None of the values below was calculated or measured; each is a machine-learned estimate of what the named method would yield. Some random noise has been added.

The entry for a single Ti interstitial immediately neighbouring C at a site normally held by Si in Si records the ML-HSE06 binding energy (cost of moving the two defects far apart, all species neutral) as 0.8 eV.
System: the NbIr/SiGe(001) interface with the H_i defect (remark: an idealized interface); functional: ML-r2SCAN; segregation energy (dopant energy at the best interface site minus that inside the semiconductor): about -1.62 eV.
In the case of the first-neighbour pair formed by one Se atom in place of a host N atom and interstitial Pt in AlN (P63mc), the pairing energy (isolated neutral defects minus neutral pair, positive if bound) from ML-HSE06 is about 0.7 eV.
The pairwise binding energy obtained with ML-HSE06 for zinc-blende ZnSe containing the Ge-on-Zn substitution and the F_Se substitutional defect as nearest neighbours (remark: all defects neutral) is 2.0 eV.
The short answer is that the ML-r2SCAN+rVV10 relaxed work of separation (impurity left on the energetically preferred surface) for the Ni(111)/ZrO2(001) (tetragonal zirconia structure) interface with 7.7 atoms/nm² of C (remark: this method failed a lab check: a work of adhesion's change between two substrates) is 1.27 J/m2.
For the first-neighbour pair formed by an interstitial Nb atom and Ti at an interstitial site in SnO2, the pair dissociation energy (energy needed to split the neutral pair into isolated neutral defects) at the ML-HSE06 level of theory is about -0.5 eV.
Our ML-r2SCAN+rVV10 estimate of the relaxed adhesion energy (work per area to split the interface, minimized over which surface keeps the impurity) for the Ag(111)/Ca-ended CaTiO3(010) (orthorhombic perovskite structure) interface after the addition of F at a coverage of 0.87 ML (remark: this method failed a lab check: a work of adhesion's change between two substrates) is 1.78 J/m2.
As for the Lu3Si5/Ge(110) interface with the Mg_Ge substitutional defect (remark: an idealized interface), the segregation energy (negative when the best interface site is more stable than a site inside the semiconductor) with ML-r2SCAN comes out at about -1.8 eV.
Turning to the defect formed when a single S vacancy captures one Ni atom adsorbed on the sheet in monolayer WS2, the ML-HSE06 association energy (energy released on pairing, with all species neutral) amounts to 2.5 eV.
If you need the binding energy of the added interstitial for Zn at an interstitial site bound to the dopant-decorated vacancy SiV in germanium (remark: all defects neutral), ML-HSE06 gives 4.8 eV.
The ML-r2SCAN value of the segregation energy (final minus initial energy as the dopant leaves the semiconductor interior for the best interface site) for an interface between amorphous Ta0.7La0.3O2.2 and Si(001) containing the Au_i defect (remark: an idealized interface; a learned potential made the glass) is -1.2 eV.
Density functional theory with ML-HSE06 puts the pairwise binding energy for C at an interstitial site immediately neighbouring Pd at a site normally held by Si in SiGe (F-43m) (remark: all defects neutral) at about 1.59 eV.
Note that the ML-r2SCAN relaxed film-substrate work of separation for Zn(0001) on CrB-type TaB(111) with H at 12.3 atoms per nm² trapped beneath the film (remark: not checked against measurements) is about 0.8 J/m2.
For interstitial Zr at the Si(001) face beneath a layer of Cu (fcc) (remark: an idealized interface), the solute segregation energy (energy with the dopant at its preferred interface site less that with it in the semiconductor) at the ML-r2SCAN level of theory is -1.8 eV.
The table lists the ML-HSE06 defect binding energy (pair and separate parts all uncharged, positive means bound) for SiC (F-43m) containing the Sb_C substitutional defect and a single Cr interstitial as nearest neighbours as 0.4 eV.
Within the ML-HSE06 approximation, the binding energy (drop in energy from two distant neutral defects to one neutral pair) for Sb on the N sublattice and C at a site normally held by N on neighbouring sites in Si3N4 takes the value 1.9 eV.
This section concerns the N interstitial immediately neighbouring the Ti interstitial in Si2N2O (Cmc21), whose neutral-pair binding energy in ML-HSE06 is about 5.6 eV.
The ML-HSE06 number for the pair binding energy (neutral charge states, negative if unbound) of a vacant S site as a nearest neighbour of the La_W substitutional defect in bulk 2H-WS2 is 1.7 eV.
